At the ML-r2SCAN+U and PBEsol+U level, RbSiTe$_2$ (P4$_3$2$_1$2) shows a maximum thickness-mode electromechanical coupling coefficient k_t² of 0.00 %.
At the ML-r²SCAN level, Sr$_3$TaAl$_2$BiO$_{10}$ (I-42m) shows a maximum thickness-mode electromechanical coupling coefficient k_t² of 0.81 %.
At the ML-r²SCAN level, Ag3CrO4F (P-43m) shows a maximum thickness-mode electromechanical coupling coefficient k_t² of 8.04 %.
At the ML-r2SCAN+U and HSE06 level, Li$_5$Fe$_3$Ti$_2$O$_{10}$ (P1) shows a maximum thickness-mode electromechanical coupling coefficient k_t² of 2.64 %.
At the ML-r2SCAN and PBEsol+U level, CoIn$_2$Se$_4$ (I-4) shows a maximum thickness-mode electromechanical coupling coefficient k_t² of 0.48 %.
According to ML-r²SCAN, La2AgGaSe5 (Cmc21) has a maximum thickness-mode electromechanical coupling coefficient k_t² of 0.62 %.
According to ML-r²SCAN, Zn3AlGaO6 (R3m) has a maximum thickness-mode electromechanical coupling coefficient k_t² of 0.34 %.
At the ML-r²SCAN level, Cu$_3$HgScSe$_4$ (P-43m) shows a maximum thickness-mode electromechanical coupling coefficient k_t² of 0.36 %.
According to ML-r²SCAN, Sc$_2$CuAuO$_4$ (P-6m2) has a maximum thickness-mode electromechanical coupling coefficient k_t² of 0.02 %.
At the ML-r²SCAN level, Li$_2$Al$_4$TeSe$_6$ (P6$_3$mc) shows a maximum thickness-mode electromechanical coupling coefficient k_t² of 0.52 %.
According to ML-r2SCAN+rVV10 and r2SCAN, MgAlKTe (R3m) has a maximum thickness-mode electromechanical coupling coefficient k_t² of 0.51 %.
At the ML-r²SCAN level, CaPdSeO$_6$ (P312) shows a maximum thickness-mode electromechanical coupling coefficient k_t² of 0.29 %.
According to ML-r2SCAN+U and HSE06, Sc$_6$V$_2$Fe$_6$Co$_3$O$_{26}$ (P6$_3$mc) has a maximum thickness-mode electromechanical coupling coefficient k_t² of 0.16 %.
According to ML-r2SCAN+U and HSE06, MgSrMnO$_4$ (I4mm) has a maximum thickness-mode electromechanical coupling coefficient k_t² of 1.20 %.
At the ML-r²SCAN level, AgAlP$_2$S$_6$ (Fdd2) shows a maximum thickness-mode electromechanical coupling coefficient k_t² of 0.24 %.
According to ML-r2SCAN+rVV10 and r2SCAN, AgZnInTe$_3$ (Cm) has a maximum thickness-mode electromechanical coupling coefficient k_t² of 0.13 %.
At the ML-r²SCAN level, BeSiAs$_2$ (I-42d) shows a maximum thickness-mode electromechanical coupling coefficient k_t² of 0.25 %.
At the ML-r²SCAN level, AgFe$_3$As$_2$Se$_2$ (P-4m2) shows a maximum thickness-mode electromechanical coupling coefficient k_t² of 0.11 %.
According to ML-r²SCAN, Sr$_2$(PO$_4$)Cl (Pna2$_1$) has a maximum thickness-mode electromechanical coupling coefficient k_t² of 2.10 %.
According to ML-r²SCAN, Dy$_4$Mn$_4$O$_{11}$ (P1) has a maximum thickness-mode electromechanical coupling coefficient k_t² of 0.99 %.
According to ML-r2SCAN+U and HSE06, ZnNi$_2$WO$_6$ (R3) has a maximum thickness-mode electromechanical coupling coefficient k_t² of 21.61 %.
According to ML-r²SCAN, Cu$_2$ScCrSeS$_3$ (P1) has a maximum thickness-mode electromechanical coupling coefficient k_t² of 0.36 %.
At the ML-r²SCAN level, caesium bromate (CsBrO$_3$) (R3m) shows a maximum thickness-mode electromechanical coupling coefficient k_t² of 11.31 %.
At the ML-r²SCAN level, AgNaPd$_2$S$_4$ (P1) shows a maximum thickness-mode electromechanical coupling coefficient k_t² of 2.01 %.